Within ML-r2SCAN meta-GGA, the (105) surface of LaFeC in I4/mmm, #139 is found to have a specific surface energy of 1.23 J m⁻². The (001) surface of Nb20CoGe19B2 in I4/mmm, #139 was studied in ML-r2SCAN meta-GGA, where its specific surface energy equals 1.49 J m⁻². The (100) surface of PtAgPb in P4/mbm, #127 was studied in ML-r²SCAN+rVV10, where its specific surface energy equals 0.89 J m⁻². The (010) surface of KSc6Te8 in Immm, #71 was studied in ML-r²SCAN+rVV10, where its specific surface energy equals 0.43 J m⁻². Within ML-GGA-PBEsol, the (100) surface of Y3RuSi2 in Pnma, #62 is found to have a specific surface energy of 1.29 J m⁻². The (10-2) surface of paraelectric Sn2P2S6 was studied in ML-r²SCAN+rVV10, where its specific surface energy equals 0.24 J m⁻². The (211) surface of Nb4CuSi in P4/mcc, #124 was studied in ML-r2SCAN meta-GGA, where its specific surface energy equals 2.44 J m⁻². The (010) surface of Cd4MnZn11Te16 in Cm was studied in ML-r²SCAN+rVV10, where its specific surface energy equals 0.42 J m⁻².